Formula  Space group  Case  Theory  Remark  Valence band maximum below the vacuum level [eV]
C₆H₅AgN₂S(012)  P2₁2₁2₁  -  ML-r²SCAN  -  5.30
Na2Mn3O7  P-1  (012) surface  ML-r2SCAN+U  -  5.10
GaP₃Sr₃(012)  P2₁/c  -  ML-r2SCAN+rVV10  -  3.38
MnO2  Pbcn  (111) surface  ML-r²SCAN  -  7.11
Na₅S₈VW(100)  P4̄  -  ML-r²SCAN  -  5.42
CuLi₇N₄Sr₂(100)  Imm2  -  ML-r²SCAN  -  2.35
Co₂Nb₂O₇(100)  C2/m  -  ML-r²SCAN  -  5.87
Na3LiMo6Se8  P-1  (010) surface  ML-r²SCAN  -  3.59
Co₁₅O₃₃SbSrZn₇(010)  Pma2  -  ML-r2SCAN+U+rVV10  -  5.36
F₅Sn₂Tl(0001)  P3  -  ML-r²SCAN  -  5.76
BeF₄Na₂(010)  P2₁/c  -  ML-r2SCAN+rVV10  -  8.32
Mo₄SiTe₈(100)  F4̄3m  -  ML-r2SCAN+rVV10  -  4.72
Na₂Sc₂Te₅Zn(401̄)  C2/m  -  ML-r2SCAN+rVV10  -  5.00
HgMgSSe(112̄0)  R3m  -  ML-r²SCAN  -  5.74
H₂PtSe₄Sr(100)  C2/m  -  ML-r2SCAN+rVV10  -  5.10
MgZn3O4  P21  (001) surface  ML-r²SCAN  -  6.13
GeK₃LiO₄(011)  P2₁/c  -  ML-r²SCAN  -  3.72
Mg3Hf3O6N2  R-3m  (01-12) surface  ML-r²SCAN  -  4.92
AsGaO₃(010)  Cm  -  ML-r²SCAN  -  6.60
AgBiO₆Y₂(101̄0)  R3  -  ML-r²SCAN  -  5.08
I₂O₁₁W₄(010)  C2/c  -  ML-r2SCAN+U+rVV10  -  6.40
CdMg₃Se₄(010)  Pmn2₁  -  ML-r²SCAN  -  6.47
CdIn2Se4  R-3m  (0001) surface  ML-r2SCAN+rVV10  -  5.26
BaCa₂O₃(101)  I4/mmm  -  ML-r2SCAN+U  -  3.17
AuY3O6  P-1  (110) surface  ML-r²SCAN  -  5.98
RhSbTe(110)  P2₁3  -  ML-r²SCAN  -  4.93
Sc₂SnTe₄(120)  Pnma  -  ML-r2SCAN+rVV10  -  5.02
BiRbS₄Si(110)  P2₁/c  -  ML-r2SCAN+D4  -  5.32
HoNbO4  I41/amd  (100) surface  ML-r2SCAN+rVV10  4f levels left out  7.70
Rb2Al2As2O7  P-3m1  (0001) surface  ML-r²SCAN  -  4.54
Hf₃O₈Sr₂(111)  C2/m  -  ML-r²SCAN  -  6.12
Ag₃GaI₄(110)  Cmcm  -  ML-r²SCAN  -  5.76